At the ML-r2SCAN level, a neutral Li monovacancy in LiGa (space group R-3m) (Li-rich) shows a formation energy E_f of 0.68 eV. At the ML-PBEsol level, ScZr2Ni2 (space group C2/m) shows a predicted electronic band gap of 0.00 eV. At the ML-r²SCAN+rVV10 level, a film of cubic Laves phase PrMg2 (100) on hexagonal MoS2 (0001), lattice match 2 (remark: this method failed a lab check) shows a work of separation W_sep of 1.10 J/m2. At the ML model of a dielectric-dependent hybrid+SOC level, SrHfO3/LaScO3 on PrScO3(001) (remark: this method failed a lab check) shows a valence band offset ΔEv (positive if lower in LaScO3) of -0.54 eV. According to ML-HSE06, Tl4Se2S (space group C2/c) has a predicted electronic band gap of 0.68 eV. According to ML-HSE06, Na3SrSn3Br3Cl8 (space group Pm-3m) has a predicted electronic band gap of 2.14 eV. At the ML-r2SCAN level, Ba12Pd6Ge (space group Im-3) shows a bulk elastic modulus of 20.0 GPa. At the ML-r2SCAN level, Ni3PdCu3Al (space group R3) shows a ħω_p of 3.64 eV. At the ML-r2SCAN level, a dilute Ti solute in Ag (space group Fm-3m) shows an enthalpy of dissolution of the solute from its elemental form of 0.60 eV. At the ML-r2SCAN level, ZrH on 4H-SiC(0001) shows an interfacial energy σ of 1.19 J/m2. At the ML-r2SCAN level, a SrPd9Ga2(010) slab (space group Fmm2) shows a work function φ of 4.08 eV. At the ML-r²SCAN+rVV10 level, the interface between Rh (001) and Sn-terminated orthorhombic perovskite-structured SrSnO3 (010) (remark: this method failed a lab check) shows a work of separation W_sep of 2.23 J/m2. According to ML-r²SCAN+rVV10 with HSE06 band edges, a film of trigonal TiSe2 (0001) on tetragonal Sr3Ti2O7 (001) (remark: this method failed a lab check) has a ΦBn of 2.87 eV. According to ML-HSE06, Te2CoMoO6 (space group P2_1/c) has a predicted electronic band gap of 2.09 eV. At the ML-r²SCAN+rVV10 level, a film of A15 W (110) on orthorhombic CaTiO3 (010) (remark: this method failed a lab check) shows a work of separation W_sep of 2.72 J/m2. According to ML-r²SCAN with HSE06 band edges, the interface between Nb3Os and AlGaSb2 (110) (remark: this method failed a lab check) has a ΦBn of 0.39 eV. At the ML-r²SCAN+rVV10 with HSE06 band edges level, Fm-3m Co2FeAl(110) on P63mc ZnS(0001)A [4H polytype] (remark: this method failed a lab check) shows a ΦBn of 1.77 eV. At the ML-r2SCAN level, the Al–Ga antisite pair in Cu4GaAl (space group P-1) (charge: 0) shows an antisite pair formation energy (nearby sites) of -0.01 eV. According to an ML model of a learned potential, a-Si32Ti3.6O50.9N13.5 has a mass density of 2.49 g/cm^3. At the ML-RPBE level, the (010) surface of K5Pb3As3 (space group Pnma) shows a DFT (RPBE) adsorption energy for H* of 0.31 eV. According to ML-r²SCAN+rVV10, amorphous lanthanum titanium hafnium calcium oxide (La0.35Ti0.22Hf0.22Ca0.21O1.615) (remark: a learned potential made the glass) has a formation energy of -3.59 eV/atom. At the ML-HSE06+SOC level, GaSb/In0.125Al0.875As0.5625Sb0.4375 on Ge(110) (remark: this method failed a lab check) shows a valence band offset ΔEv (positive if lower in In0.125Al0.875As0.5625Sb0.4375) of 0.92 eV. At the ML-r2SCAN level, amorphous SiO2/HfO2 with a mixed-oxide dipole layer (50% Pa, 50% Y, 3.6×10¹⁴ cations/cm²) (remark: a learned potential made the glass; this method failed a lab check; the HfO2 is largely crystalline) shows a Vt shift of -0.200 V. According to ML-HSE06, KBaGeSbO6 (space group P4/nmm) has a heat of formation of -1.82 eV/atom. At the ML-r2SCAN level, Ta2Re (space group Cmcm) shows a ħω_p of 5.72 eV. According to ML-r²SCAN+rVV10, Fr2SbCl5 (space group I4mm) has a heat of formation of -1.75 eV/atom. At the ML-r²SCAN+rVV10 level, ZnPdGa2Te5 (space group Pnc2) shows a heat of formation of -0.40 eV/atom. At the ML-r2SCAN level, a Ba4Mn3HfO12(0001) slab (space group R-3m) (from the bulk band edges) shows an ionization potential (IP) of 4.64 eV. According to ML-HSE06, a-S-Te-Si-Sb (37 at.% Te, 12 at.% Si and 8 at.% Sb, balance S) (remark: a learned potential made the glass) has a predicted electronic band gap ignoring tail states of 1.77 eV. At the ML-r2SCAN level, the (011) surface of CaZnSnS4 (space group Imma) shows a surface energy γ of 0.39 J/m2. At the ML-PBEsol level, KNaAu4 (space group F-43m) shows a bulk elastic modulus of 77 GPa. According to ML-r2SCAN, a Mo3Pd(210) slab (space group Pm-3n) has a surface energy γ of 2.75 J/m2.